Estimated by a model fitted to DFT

A15 W(111) on cubic YZn(100) | surrogate r2SCAN+rVV10 | work of separation: 4.14 J/m²
tetragonal KAlF4(001) on rhombohedral Bi2Se3(0001) | surrogate r2SCAN+rVV10 | work of separation: 0.11 J/m²